Approximate values from a learned model for real and hypothetical materials (not simulated directly).

SrZrTeO6 (0001) (No. 149) was studied in ML-r2SCAN meta-GGA, where its ionization potential (IP) equals 5.28 eV.
a film of YCu5 on SiGe(001) was studied in ML-r2SCAN with HSE06 band edges (remark: this method failed a lab check), where its Schottky barrier height for electrons equals 0.38 eV.
Within ML-r2SCAN with HSE06 band edges, a film of ZrPd3 on ZnO(000-1) (remark: this method failed a lab check) is found to have a Schottky barrier height for electrons of 0.43 eV.
ordered Rb0.5Na0.5Al0.5In0.5Te2 (No. 2) was studied in ML-r2SCAN+rVV10 (remark: without LO-TO splitting), where its ω_max(Γ) equals 326 cm^-1.
Within ML-r2SCAN with HSE06 band edges, a film of HfSi on H-terminated diamond(111) (remark: this method failed a lab check) is found to have a Schottky barrier height for electrons of 4.63 eV.
Fe2Np4O13 (Fm-3m) was studied in ML-HSE06 hybrid DFT, where its predicted E_gap equals 2.03 eV.
Within ML-r2SCAN+rVV10 with HSE06 band edges, cubic KI(110) deposited on TiO2(110) [P42/mnm] is found to have a valence-band edge of KI above that of TiO2 of 1.33 eV.
Within ML-r2SCAN meta-GGA, amorphous Fe45P35Ga20 (remark: a learned potential made the glass; the modulus is about 15% above a fully relaxed glass's) is found to have a Young's modulus of 128 GPa.